These calculated values have been blurred a little, so none is exact.

With exchange and correlation described by approximate PBE0, the transition level (6+/4+) above E_v for S on O's site next to a vacancy of O in beta-Ga2O3 (C2/m) (remark: S_O–v_O(+6) may not be converged; the host may rearrange around S_O–v_O(+6)) is about 0.82 eV.
Going by approximate HSE06, the transition level (0/2-) above E_v for P on Si's site next to interstitial F in alpha-quartz SiO2 (P3221) (remark: P_Si–F_i(0) is lower with its parts further apart; the host may rearrange around P_Si–F_i(-2)) should be about 6.80 eV.
The double acceptor level (-/2-) above E_v that approximate HSE06 assigns to Be on Ga's site next to Ga on As's site in zinc-blende GaAs (F-43m) is 1.28 eV.
The predicted triple acceptor level (2-/3-) above E_v for a zinc vacancy defect neighboring a nitrogen-for-tellurium substitution in sphalerite ZnTe (remark: N_Te–v_Zn can rearrange into a lower defect), using approximate r2SCAN, is 0.6 eV.
For a hafnium-for-indium substitution neighboring a carbon-for-oxygen substitution in bixbyite In2O3 (No. 206) (remark: C_O–Hf_In(+2) has rearranged away from the named sites), the transition level (2+/0) above E_v at the approximate r2SCAN level of theory is 1.96 eV.
With approximate HSE06, the transition level (3-/4-) above E_v for a tin vacancy defect in rutile SnO2 (No. 136) (remark: v_Sn(-4) may not be converged; v_Sn can rearrange into a lower defect) is about 2.46 eV.
Our approximate HSE06 estimate of the transition level (2+/0) above E_v for Al on Ge's site next to Y on Ge's site in alpha-quartz GeO2 (P3121) (remark: Al_Ge–Y_Ge can rearrange into a lower defect; the host may rearrange around Al_Ge–Y_Ge(+2)) is 0.1 eV.
Method: approximate PBE0; property: transition level (3-/4-) above E_v; structure: an aluminum vacancy defect neighboring a magnesium-for-aluminum substitution in θ-Al2O3 (No. 12) (remark: Mg_Al–v_Al(-3) may not be converged; Mg_Al–v_Al(-4) may not be converged; Mg_Al–v_Al can rearrange into a lower defect); value: 4.0 eV.
As for a magnesium-for-hafnium substitution neighboring an indium-for-hafnium substitution in monoclinic HfO2 (No. 14) (remark: the host may rearrange around In_Hf–Mg_Hf(+2); the host may rearrange around In_Hf–Mg_Hf(+1)), the double donor level (2+/+) above E_v with approximate PBE0 comes out at 0.97 eV.
Using approximate r2SCAN, we find that the transition level (5+/3+) above E_v for a fluorine-for-oxygen substitution neighboring a carbon-for-oxygen substitution in β-Ga2O3 (No. 12) (remark: C_O–F_O(+5) may not be converged; the host may rearrange around C_O–F_O(+3)) is 0.2 eV.
Note on a hafnium vacancy defect neighboring a zirconium-for-hafnium substitution in HfO2 (No. 29) (remark: Zr_Hf–v_Hf(0) has rearranged away from the named sites; the host may rearrange around Zr_Hf–v_Hf(0); the host may rearrange around Zr_Hf–v_Hf(-1); Zr_Hf–v_Hf can rearrange into a lower defect): acceptor ionization energy (0/-) with approximate r2SCAN is 0.94 eV.
For a sulfur-for-oxygen substitution neighboring a germanium-for-silicon substitution in low quartz (SiO2), the approximate PBE0 acceptor ionization energy (0/-) is 7.4 eV.
Property: acceptor ionization energy (0/-); system: a germanium-for-silicon substitution neighboring a fluorine-for-oxygen substitution in alpha-quartz SiO2 (No. 154); approximate HSE06 value: about 4.8 eV.
Entry for C on Si's site next to interstitial K in α-quartz SiO2 (P3221): approximate HSE06 donor level (+/0) above E_v = about 5.75 eV.
The approximate HSE06 value of the donor level (+/0) above E_v for a substitutional tellurium impurity neighboring a substitutional indium impurity in diamond cubic Si (No. 227) is 1.70 eV.
If approximate r2SCAN is used for the sulfur–vacancy pair in Si-I (remark: at or just beyond a band edge in HSE06), the resulting double donor level (2+/+) above E_v is -0.58 eV.
